Task: estimate the ML-DFT-r2SCAN result for a dilute Hf impurity in titanium [Im-3m, no. 229].
Answer: heat of solution ΔH_sol from the pure element 0.30 eV

Task: estimate the ML model of the study of adsorption in HSE06 (starting from r2SCAN's structures) result for the (10-12) surface of WS2 [P-62c].
Answer: H adsorption energy (HSE06) -0.31 eV